Machine-learning estimates, not calculations

Ti3AlC(111) (Pm-3m)/SrMg2As2(0001) (P-3m1)
functional: surrogate r2SCAN+rVV10
remark: this method failed a lab check: work of separation
work of separation per unit area: 1.52 J/m^2

GaSe(0001) (P-6m2)/Na2PtO2(010) (Immm)
functional: surrogate r2SCAN+rVV10
work of separation per unit area: 0.47 J/m^2

ZrRh3(110) (Pm-3m)/ScGe(010) (Cmcm)
functional: surrogate r2SCAN+rVV10
work of separation per unit area: 4.2 J/m^2

KHgF3(100) (Pm-3m)/AgScO2(0001) (R-3m)
functional: surrogate r2SCAN+rVV10
work of separation per unit area: 1.22 J/m^2

Rh(100) (Fm-3m)/WS2(0001) (P6_3/mmc)
functional: surrogate r2SCAN+rVV10
remark: this method failed a lab check: work of separation
work of separation per unit area: 1.8 J/m^2

Sr(10-10) (P6_3/mmc)/InN(0001)A (P6_3mc)
functional: surrogate r2SCAN+rVV10
remark: this method failed a lab check: work of separation
work of separation per unit area: 2.11 J/m^2

P42/mnm MgTa2O6(100) on I41/amd YPO4(110)
functional: surrogate r2SCAN+rVV10
work of separation per unit area: 1.67 J/m^2

V5Si3(100) (I4/mcm)/SrZrO3(100) (Pm-3m)
functional: surrogate r2SCAN+rVV10
remark: this method failed a lab check: work of separation
work of separation per unit area: 2.38 J/m^2

F-43m NiMnSb(110) on Fm-3m TiN(100)
functional: surrogate r2SCAN+rVV10
work of separation per unit area: 1.69 J/m^2

RbTmO2(0001) (R-3m)/Mg2GeO4(111) (Fd-3m)
functional: surrogate r2SCAN+rVV10
work of separation per unit area: 0.74 J/m^2

TiSb2(101) (I4/mcm)/CoPt(101) (P4/mmm)
functional: surrogate r2SCAN+rVV10
work of separation per unit area: 2.65 J/m^2

P63/mmc BaAgP(10-10) on I4/mmm SnF4(001)
functional: surrogate r2SCAN+rVV10
work of separation per unit area: 0.37 J/m^2

Na2S(111) (Fm-3m)/BiI3(0001) (R-3)
functional: surrogate r2SCAN+rVV10
work of separation per unit area: 0.31 J/m^2

Fm-3m KF(100) on P4/nmm Ba2OTe(001)
functional: surrogate r2SCAN+rVV10
work of separation per unit area: 0.35 J/m^2

Ir(100) (Fm-3m)/Ba2BiSbO6(01-12) (R-3)
functional: surrogate r2SCAN+rVV10
remark: this method failed a lab check: work of separation
work of separation per unit area: 1.02 J/m^2

Ba(110) on top of rock salt-type BaO(110)
functional: surrogate r2SCAN+rVV10
remark: this method failed a lab check: a work of adhesion's change between two substrates
interface separation energy: 0.87 J/m^2

I4/mcm TiSb2(110) on Pm-3n V3Si(100)
functional: surrogate r2SCAN+rVV10
work of separation per unit area: 2.66 J/m^2

P3112 V6C5(0001) on Pnma SrCaGe(100)
functional: surrogate r2SCAN+rVV10
remark: this method failed a lab check: work of separation
work of separation per unit area: 1.36 J/m^2

Sr2NBr(10-14) (R-3m)/CaMg2As2(10-11) (P-3m1)
functional: surrogate r2SCAN+rVV10
work of separation per unit area: 0.93 J/m^2

Ti2GaC(0001) (P6_3/mmc)/CaHBr(001) (P4/nmm)
functional: surrogate r2SCAN+rVV10
remark: this method failed a lab check: work of separation
work of separation per unit area: 0.65 J/m^2

RuAl(110) on top of Fe2P-type Pd2Si(0001)
functional: surrogate r2SCAN+rVV10
remark: this method has passed no lab check, and failed one on pairs that react
interface separation energy: 3.55 J/m^2

Ag2F(10-10) (P-3m1)/RuSe2(100) (Pa-3)
functional: surrogate r2SCAN+rVV10
remark: this method failed a lab check: work of separation
work of separation per unit area: 1.09 J/m^2

Pt(110) (Fm-3m)/Ni3Se2(10-11) (R32)
functional: surrogate r2SCAN+rVV10
work of separation per unit area: 2.41 J/m^2

Nb3Te(110) (Pm-3n)/Ca2Si(011) (Pnma)
functional: surrogate r2SCAN+rVV10
remark: this method failed a lab check: work of separation
work of separation per unit area: 2.18 J/m^2

Fm-3m ZrO2(110) on P63/mmc SrIn2P2(0001)
functional: surrogate r2SCAN+rVV10
work of separation per unit area: 0.86 J/m^2

Ta2C(0001) (P-3m1)/TbHg(100) (Pm-3m)
functional: surrogate r2SCAN+rVV10
work of separation per unit area: 3.33 J/m^2

LaGa2(0001) (P6/mmm)/SrAgP(0001) (P6_3/mmc)
functional: surrogate r2SCAN+rVV10
remark: this method failed a lab check: work of separation
work of separation per unit area: 1.96 J/m^2

YAg(110) (Pm-3m)/CoGe(001) (C2/m)
functional: surrogate r2SCAN+rVV10
work of separation per unit area: 3.25 J/m^2

Nb2Se(001) (C2/m)/TiAl3(101) (I4/mmm)
functional: surrogate r2SCAN+rVV10
work of separation per unit area: 1.84 J/m^2

RbErO2(0001) (R-3m)/SnSe2(0001) (P-3m1)
functional: surrogate r2SCAN+rVV10
work of separation per unit area: 0.44 J/m^2

Ca(100) (Fm-3m)/SrP(10-10) (P-62m)
functional: surrogate r2SCAN+rVV10
remark: this method failed a lab check: work of separation
work of separation per unit area: 1.15 J/m^2

TaC(100) (Fm-3m)/Cu2SnTe3(010) (Imm2)
functional: surrogate r2SCAN+rVV10
work of separation per unit area: 0.88 J/m^2